Approximate values from a learned model.

crystal  space group  functional  result
hexagonal Ni3Ti2Hf2  P6/mmm, #191  ML-r²SCAN, quasi-harmonic to first order  mean linear thermal expansion coefficient at 300 K from r2SCAN 9.0 ×10⁻⁶ K⁻¹
NaCoCu2Ni3O7  P1  ML-r²SCAN+U  E_form -1.15 eV/atom